Neural-network predictions for materials that may not exist

[ML-DFT (r2SCAN)] Mo, isolated Ti impurity: E_sol relative to the pure solute element = -0.98 eV
[ML-DFT (r2SCAN)] Ta [Im-3m], dilute Al solute: E_sol relative to the pure solute element = -0.41 eV